Learned estimates of DFT results for materials that may not exist:

## Tl2GeS3 (P-1)
ML-HSE results
ion-clamped dielectric constant: 6.46

## lithium strontium orthosilicate (Li2SrSiO4) (Ama2)
ML-r²SCAN+U results
ion-clamped dielectric constant: 2.81

## FeMgAl2S4 (C2/m)
ML-r²SCAN results
ion-clamped dielectric constant (r²SCAN): 6.90

## Cr2O5H2 (C2/m)
ML-HSE results
ion-clamped dielectric constant: 5.56